Values estimated by a neural network for materials that may not exist (not calculations).

With ML-r2SCAN+rVV10, we obtain for SrSbAs (space group P21/m) a formation enthalpy of -0.88 eV atom⁻¹.
With ML-r2SCAN+rVV10, we obtain for Ca6Bi2AsP (space group P21/c) an electron effective mass of 0.205 m0.
With ML-r2SCAN, we obtain for Y2Zr20Sn6Bi11Ru (space group P31m) a bulk modulus of 96 GPa.
Calculations on the InP(001)/Y3Au2 interface with ML-r2SCAN with HSE06 band edges (remark: this method failed a lab check) yield an n-type Schottky barrier of 0.08 eV.
With ML-r2SCAN, we obtain for Fe2SiAg2Au4 (space group P-6m2) a ħω_p of 4.35 eV.
Calculations on Cr3Si on diamond(111) with ML-r2SCAN with HSE06 band edges (remark: this method failed a lab check) yield an n-type Schottky barrier of 4.02 eV.
Calculations on Co(0001) on SiO2(110) (rutile structure) with ML-r2SCAN+rVV10 with HSE06 band edges yield an n-type Schottky barrier of 3.74 eV.
With ML-r2SCAN, we obtain for Ce3CuSiS7 (space group P63) an electron effective mass of 14.3 m0.